Surrogate-model predictions

Task: estimate the surrogate HSE06 result for a nearest-neighbor pair of substitutional rhenium on the gallium sublattice and oxygen at an arsenic site in ZB GaAs.
Answer: binding energy (positive if they attract) (O_As(-1) + Re_Ga(0) → O_As–Re_Ga(-1)) 0.8 eV